Learned estimates of DFT results for materials that may not exist (not simulated directly):

[an ML model of a learned potential] non-crystalline Si₁₅.₇Ta₈.₇La₉O₆₆.₆: density = 4.9 g/cm³
[an ML model of a learned potential] non-crystalline GeSiTe (atomic ratio Ge:Si:Te = 27:22:51): density = 4.7 g/cm³
[an ML model of a learned potential] non-crystalline GeTeSe (atomic ratio Ge:Te:Se = 28:15:57): density = 4.2 g/cm³
[an ML model of a learned potential] non-crystalline Si₁₆Al₁₂.₅Sr₁₀.₅O₆₁.₁: density = 3.1 g/cm³
[an ML model of a learned potential] non-crystalline GeAsS (atomic ratio Ge:As:S = 9:20:71): density = 2.6 g/cm³
[an ML model of a learned potential] amorphous As24Ge16Si16Se44: density = 3.9 g/cm³
[an ML model of a learned potential] amorphous La55Si45 oxide: density = 4.8 g/cm³
[an ML model of a learned potential] non-crystalline GeAsSbS (atomic ratio Ge:As:Sb:S = 24:9:4:63): density = 2.8 g/cm³
[an ML model of a learned potential] amorphous Y45Si37La18 oxynitride with 18% N: density = 4.7 g/cm³
[an ML model of a learned potential] amorphous Si41Ta23Th21Al15 oxide: density = 4.4 g/cm³
[an ML model of a learned potential] amorphous Si53La38Y9 oxide: density = 4.3 g/cm³
[an ML model of a learned potential] amorphous Al55Si24Sr21 oxynitride with 15% N: density = 3.2 g/cm³
[an ML model of a learned potential] non-crystalline Ta₂₃.₆Si₈.₅Y₂O₃₉.₅N₂₆.₃: density = 6.1 g/cm³
[an ML model of a learned potential] non-crystalline Si₂₆.₁Al₁₀.₇O₅₃.₁N₁₀.₁: density = 2.5 g/cm³
[an ML model of a learned potential] non-crystalline GaS₃: density = 2.6 g/cm³
[an ML model of a learned potential] non-crystalline Si₂₇.₇Ti₄.₁Sc₃.₈Ta₁.₉O₃₉.₄N₂₃.₁: density = 3.1 g/cm³
[an ML model of a learned potential] non-crystalline AsTeSe (atomic ratio As:Te:Se = 48:37:15): density = 5.0 g/cm³
[an ML model of a learned potential] non-crystalline SiAsS (atomic ratio Si:As:S = 9:4:87): density = 2.0 g/cm³
[an ML model of a learned potential] non-crystalline GeSbSe (atomic ratio Ge:Sb:Se = 6:37:57): density = 5.1 g/cm³
[an ML model of a learned potential] non-crystalline AlGeSeS (atomic ratio Al:Ge:Se:S = 19:5:65:11): density = 3.7 g/cm³
[an ML model of a learned potential] non-crystalline GaScSb (atomic ratio Ga:Sc:Sb = 11:7:82): density = 5.5 g/cm³
[an ML model of a learned potential] non-crystalline Si₂₉.₈Y₄.₉O₆₂N₃.₃: density = 2.6 g/cm³
[an ML model of a learned potential] non-crystalline Si₂₀.₆Y₁₉.₈O₃₇.₆N₂₂.₁: density = 4.1 g/cm³
[an ML model of a learned potential] non-crystalline La₁₈Si₁₂.₅Al₄.₄Ta₁.₈O₆₃.₂: density = 4.9 g/cm³